Estimated by a model fitted to DFT

[surrogate HSE06] baddeleyite-type HfO2, Sn at a Hf site beside an As atom occupying a Hf site (remark: shallow levels aren't counted): (-3/-5) level measured from the valence band maximum = 5.19 eV